ML estimates for known or invented materials.

With ML-r2SCAN+rVV10, we obtain for orthorhombic Sr3Ca9In4As12 (Cmcm) a K0 of 48 GPa.
With ML-r2SCAN+rVV10, we obtain for tetragonal CsAgBr2 (P4/nmm) (remark: without LO-TO splitting) a top zone-centre optical mode of 155 cm-1.
With ML-HSE06, we obtain for monoclinic Rb3Ba2UO6(112) surface (C2/m) (from the bulk band edges) an ionisation energy of 3.1 eV.
With ML-r²SCAN, we obtain for F solute in Pd at 550 K a Gibbs energy of GB segregation of -0.7 eV.
Calculations on the amorphous SiO2/HfO2 interface modified by an oxide layer of 50 at.% B and 50 at.% Sr on a cation basis with ML-r²SCAN (remark: a learned potential made the glass; this method failed a lab check; the HfO2 is largely crystalline) yield a threshold voltage shift of -0.78 V.
With ML-r2SCAN+rVV10, we obtain for Cd(0001) on LiGaO2(010) (β-NaFeO2 structure) (remark: this method failed a lab check) an ideal work of separation (W_sep) of 0.8 J/m^2.
Calculations on cubic Fe2MoAl(110) surface (Fm-3m) with ML-r²SCAN yield an E_ads(O) from r2SCAN of -1.4 eV.
Calculations on orthorhombic GdYbO3 (Pnma) with ML-r²SCAN yield a K0 of 156 GPa.
With ML-r²SCAN, we obtain for orthorhombic Ca5Sn3Hf8O24 (Pmc21) a κL (avg., isotopically pure, 300 K, r2SCAN-BTE) of 1.9 W/m-K.
Calculations on monoclinic Ba6Ga2TeO12 (C2/m) with ML-r2SCAN+rVV10 yield a mh* of 3 m0.
Calculations on orthorhombic ScLa5 (Cmmm) with ML-r²SCAN yield a Drude plasma frequency of 3.2 eV.
Calculations on amorphous Te0.73Ga0.21As0.06 with ML-r2SCAN+rVV10 (remark: a learned potential made the glass) yield a density ρ of 5.5 g/cm³.
With ML-r2SCAN+rVV10, we obtain for amorphous As43Ge19Te38 (remark: a learned potential made the glass) a density ρ of 5.2 g/cm³.
With ML-r²SCAN, we obtain for hexagonal KBaBe2(InO3)2F (P63/m) a mh* of 4 m0.
With ML-PBEsol, we obtain for monoclinic La8Zn7C8As (Cm) a K0 of 69 GPa.
Calculations on orthorhombic Sr8Ag2Sn (Imm2) with ML-r²SCAN yield a modulus of rigidity of 9 GPa.
Calculations on monoclinic Sc7O3(PO4)5 (C2) with ML-r²SCAN (remark: without LO-TO splitting) yield a top zone-centre optical mode of 1156 cm-1.
With ML-r2SCAN+U and HSE06, we obtain for tetragonal Sr7Mn2CoWO16 (I-4) an optical permittivity ε_opt of 4.9.
Calculations on orthorhombic Si4CN4(120) surface (Pna21) with ML-r2SCAN+rVV10 yield a surface energy σ of 3.0 J/m^2.
With ML-r²SCAN, we obtain for KSr2CdBS5 (C2/m) a r2SCAN electronic dielectric constant of 4.4.
With an ML model of the study of a defect (r2SCAN, against HSE06's band edges), we obtain for a substitutional tantalum impurity at the titanium site (TaTi) in triclinic Ti2ON2 (P1) (remark: further charges may be stable) a ΔEf of the defect at midgap under optimal growth conditions for its formation of -0.6 eV.
Calculations on hexagonal LuAl6N7 (P63) with ML-r²SCAN (remark: without LO-TO splitting) yield a top zone-centre optical mode of 837 cm-1.
Calculations on tetragonal Cs2KCl3O9 (I4/mmm) with ML-HSE06 yield an optical permittivity ε_opt of 2.3.
Calculations on the tetragonal AlGaAs2(100) [zincblende (110)]/hexagonal MoTe2(0001) heterojunction with ML-r2SCAN+rVV10 with HSE06 band edges yield a valence band step from MoTe2 to AlGaAs2 of -0.2 eV.